{"compound": "NaCl-type neptunium phosphide", "system": "(211) face", "method": "ML-DFT-r2SCAN", "work function Φ [eV]": 3.35}
{"compound": "MgHg2Se3", "space_group": "Imm2", "system": "F on Se's site", "method": "ML-r2SCAN+rVV10 with HSE06 band edges", "remark": "further charges may be stable", "(0/−) thermodynamic transition level above the valence band edge [eV]": 0.98}
{"compound": "InAl2As3", "space_group": "No. 36", "system": "(010) face", "method": "ML-DFT (LDA)", "VBM depth below vacuum [eV]": 5.45}
{"compound": "Re2ON2", "space_group": "No. 5", "method": "ML-r2SCAN, without spin-orbit coupling, over all directions", "conduction-band effective mass [m0]": 0.86}
{"compound": "Ti9Nb3Fe2Rh2", "space_group": "Fmm2", "method": "ML-DFT-r2SCAN", "incompressibility [GPa]": 149}
{"compound": "Sc2Ti3NbN6", "space_group": "No. 189", "method": "ML-DFT-r2SCAN", "incompressibility [GPa]": 267}
{"compound": "Co2IrN3", "space_group": "Pm", "method": "ML-DFT-r2SCAN", "predicted Eg [eV]": 0.00}
{"compound": "ML MoSSe (Se side down) on a NbS2 electrode", "method": "ML-r2SCAN+rVV10", "work of adhesion W_adh for rigid separation [J/m^2]": 0.36}